Properties predicted by machine learning for real and hypothetical materials (not calculations).

cubic ThWN3 (Pm-3m, no. 221) by ML-r2SCAN meta-GGA → B_0 289 GPa
BaMnRuAg2 (Cm) by ML-r2SCAN meta-GGA → B_0 59 GPa
RbZrReN4 (R-3m) by ML-r2SCAN+rVV10 → B_0 47.6 GPa
trigonal Ca4Zr6TiAs4Ir3 (P3m1, no. 156) by ML-r2SCAN meta-GGA → B_0 92 GPa
triclinic W2Al3Ge (P1, no. 1) by ML-r2SCAN meta-GGA → B_0 178 GPa
LaCe2Co6Ge6Rh3 (P4/mmm) by ML-r2SCAN meta-GGA → B_0 127 GPa
Sr4Au5Ge3 (Cm) by ML-r2SCAN meta-GGA → B_0 60 GPa
Co2BaIn2 (P-3m1) by ML-r2SCAN meta-GGA → B_0 48.5 GPa
La3O4 (Fd-3m) by ML-GGA-PBEsol → B_0 110 GPa
tetragonal Y12Co35PdB24 (I4mm, no. 107) by ML-GGA-PBEsol → B_0 206 GPa
monoclinic Ca2N2PtSn3 (Cm, no. 8) by ML-r2SCAN meta-GGA → B_0 79 GPa
hexagonal LaRh3Cu2 (P6/mmm, no. 191) by ML-r2SCAN+rVV10 → B_0 165 GPa
Pa2Ni9P (Pmmm) by ML-r2SCAN meta-GGA → B_0 196 GPa
monoclinic InF3 (C2/m, no. 12) by ML-r2SCAN+rVV10 → B_0 22.2 GPa
monoclinic C8H5Cl2NO (P21/c, no. 14) by ML-r2SCAN+rVV10 → B_0 13.7 GPa
Cu2Ge3P2Te2 (R3m) by ML-r2SCAN+rVV10 → B_0 69 GPa